# ML estimates for possibly hypothetical materials (not first-principles results)

With ML-r²SCAN+rVV10, we obtain for Ag7 In3 Rh8(100) surface [Cmmm, #65] a WF of 4.52 eV.
Calculations on Al2 Sc3(103) surface [Immm, #71] with ML-r²SCAN yield a WF of 3.61 eV.
With ML-r²SCAN, we obtain for Li1 O6 Rh3(001) surface [I41/amd, #141] a WF of 5.34 eV.
Calculations on Bi3 Eu1 Hf2 In3 P3(20-3) surface [C2/m, #12] with ML-r²SCAN yield a WF of 4.14 eV.
With ML-GGA-PBEsol, we obtain for the (11-21) surface of SrPd2Ir3 [P6/mmm] a WF of 4.40 eV.
Calculations on Sc2 W7(213) surface [I4/mmm, #139] with ML-r²SCAN yield a WF of 3.82 eV.
Calculations on Fe1 Sb2 Sn5(001) surface [I4/mcm, #140] with ML-r²SCAN yield a WF of 4.26 eV.
Calculations on Ca1 O6 Sc4(110) surface [Cmcm, #63] with ML-r²SCAN yield a WF of 3.07 eV.
Calculations on the (01-12) surface of V3Pt2 [R-3m] with ML-r²SCAN yield a WF of 4.35 eV.
With ML-r²SCAN, we obtain for Au1 Ca1 Li2(170) surface [Cmcm, #63] a WF of 2.81 eV.
Calculations on the (110) surface of MnTe [Pm-3m] with ML-r²SCAN yield a WF of 4.51 eV.
Calculations on the (010) surface of ScNiW2 [Cm] with ML-r²SCAN yield a WF of 4.14 eV.